Calculated results with some random noise added

Q: What does approximate HSE06 give for the Al_Zr-Ti_Hf pair in HfZrO4 (Pc) (an ordered alloy)?
A: The E(-2/-3) − E_VBM is 4.99 eV.

Task: estimate the approximate HSE06 result for a Cl_O substitution next to the Al vacancy in corundum (Al2O3) (remark: Cl_O–v_Al can rearrange into a lower defect).
Answer: transition level above valence band (0/-1) 1.5 eV